Estimated by a model fitted to DFT

Compound  Functional  Remark  Work of separation [J/m²]
film of BaAg₅(0001) on LaCu₂(0001)  ML-r2SCAN+rVV10  -  2.1
P-3m1 Ta2C(0001) on R-3m RbLaO2(0001)  ML-r2SCAN+rVV10  this method failed a lab check: work of separation  0.4